Surrogate-model predictions for possibly hypothetical materials.

TaSbO4 in Pbcn, (011) surface by ML-RPBE => H adsorption energy (RPBE) 0.90 eV
La3ZrGeIrO11 in P-31c, No. 163 by ML-r²SCAN and HSE06 => electronic contribution to the dielectric constant 4.92
Cr3GaRu2F18 in Pc, No. 7, at 300 kelvin by ML-r²SCAN+U => monoisotopic lattice thermal conductivity 5.0 W/mK
film of B13C2(01-12) on MoSe2(0001) by ML-r²SCAN+rVV10 (remark: this method failed a lab check) => work of separation (WoS) 0.80 J/m^2